Rough figures, taken from calculations and perturbed at random.

Estimated binding energy of the complex (isolated defects minus complex) for (B_Si-O_C)[+1] from B_Si[-1] + O_C[+2] for a substitutional B impurity at the Si site paired with a substitutional O impurity at the C site (BSi–OC) in 4H-CSi (approximate r2SCAN meta-GGA): 2.64 eV.
Note that the approximate HSE06 hybrid DFT binding energy of the complex (isolated defects minus complex) for Fermi level at the host's own trapped hole's level for a substitutional C impurity at the O site paired with a substitutional Ti impurity at the Zr site (CO–TiZr) in monoclinic O2Zr (remark: the host may rearrange around C_O–Ti_Zr(+6); C_O–Ti_Zr(+6) may not be converged; C_O(+6) may not be converged; the host may rearrange around Ti_Zr(+2)) is about 0.2 eV.
Note that the approximate HSE06 hybrid DFT binding energy of the complex (isolated defects minus complex) for Fermi level at the conduction band minimum for F on O's site next to Y on Hf's site in monoclinic HfO2 (P21/c) is about 0.45 eV.
With the approximate HSE06 hybrid DFT functional, the binding energy of the complex (isolated defects minus complex) for (In_Cd-H_i)[+2] from In_Cd[+1] + H_i[+1] for a substitutional In impurity at the Cd site paired with H at an interstitial site (In_Cd–H_i) in CdTe works out to about -0.11 eV.
Q: What is the approximate r2SCAN meta-GGA binding energy of the complex (isolated defects minus complex) for (F_O-Vac_O)[+2] from F_O[+1] + Vac_O[+1] for F on O's site next to a vacancy of O in cubic Y2O3 (Ia-3)? A: -0.2 eV.
For Si on Ge's site next to interstitial Li in diamond-cubic Ge (Fd-3m), the binding energy of the complex (isolated defects minus complex) for Fermi level at the conduction band minimum expected from approximate HSE06 hybrid DFT is about -0.1 eV.
Question: For a substitutional Cl impurity at the C site paired with a substitutional Ti impurity at the Si site (ClC–TiSi) in 4H-CSi, what is the binding energy of the complex (isolated defects minus complex) for (Cl_C-Ti_Si)[-1] from Cl_C[-1] + Ti_Si[0] in approximate HSE06 hybrid DFT? Answer: 1.39 eV.
